CsBa7Zr8O24 (space group Pm-3m), neutral O vacancy, O-rich
functional: ML-r2SCAN
ΔEf: 0.23 eV

Cs2NbNiTe2S9 (space group C2221), neutral Ni vacancy, Ni-rich
functional: ML-r²SCAN+rVV10
ΔEf: 1.92 eV

TlCuPuS3 (space group Cmcm), neutral S vacancy, S-rich
functional: ML-r2SCAN
ΔEf: 2.41 eV

Hg4Te3Se (space group P-43m), neutral Se vacancy, Se-rich
functional: ML-r²SCAN+rVV10
ΔEf: 1.57 eV

UScNb2C4 (space group R3m), neutral C vacancy, C-rich
functional: ML-r2SCAN
ΔEf: 0.60 eV

Na5Th3N8 (space group R-3m), neutral nitrogen-site vacancy (VN), N-rich
functional: ML-r2SCAN
ΔEf: -0.17 eV

YHfRh (space group Pnma), neutral yttrium-site vacancy (VY), Y-rich
functional: ML-r2SCAN
ΔEf: 2.78 eV

AlTi8Nb8Sb7O48 (space group P1), neutral titanium-site vacancy (VTi), Ti-rich
functional: ML-r2SCAN
ΔEf: 11.18 eV

Ra2YNbO6 (space group Pmn21), neutral oxygen-site vacancy (VO), O-rich
functional: ML-r2SCAN
ΔEf: 6.56 eV

Sr8Pd2N (space group C2/m), neutral Pd vacancy, Pd-rich
functional: ML-r2SCAN
ΔEf: 1.27 eV

Pb11Ta5O26 (space group C2/m), neutral oxygen-site vacancy (VO), O-rich
functional: ML-r2SCAN
ΔEf: 0.96 eV

La2S3 (space group P21/m), neutral lanthanum-site vacancy (VLa), La-rich
functional: ML-r2SCAN
ΔEf: 8.58 eV